Estimates, from a fitted model

For each compound: ML-estimated formation enthalpy [eV/atom]; ML-estimated volume per atom [Å³]
U0.34Ti2.66O6 = -3.3, 11.10
MnCd2Po = -0.22, 25.0
K2UV4O14 = -2.6, 16.11
USb1.5As0.5 = -0.69, 25.4
Th2Ga3 = -0.63, 23.5
Rb4U3Se14 = -1.1, 30.9
PoI2 = -0.22, 41.4
Th3Ir2Rh8 = -0.68, 17.39
K4UO5 = -2.5, 18.04
PuF2 = -3.8, 15.49
PaS13 = -0.36, 26.1
LiUO3 = -3.2, 12.62
UIr5 = -0.38, 16.33
Ti1.34U1.66O6 = -3.5, 12.54
Pu11O20 = -3.6, 13.47
Y2.98Th0.02Fe5O12 = -2.6, 11.86
Rb7Th2I3O6F18 = -2.6, 18.70
SrThH6 = -0.56, 11.63
Cs4Np2O7 = -2.7, 21.3
F3Pa = -3.9, 16.12
Y2.9Th0.1Fe5O12 = -2.6, 11.90
ThMo2 (space group Fd-3m) = -0.01, 20.6
MgU3Mn3Cr2O16 = -2.8, 12.12
Pu3Sb2Pt13 = -0.70, 17.68
UO4 = -2.6, 16.34
SrPuO3 (space group Pnma) = -3.5, 15.41
NpCu4 = -0.08, 15.02
Np2S5 = -1.5, 20.9
Pa13SrO33 = -3.9, 13.86
Th3Sn2 = -0.66, 30.2
UNd2 = 0.04, 30.4
Np2S3 = -2.0, 22.2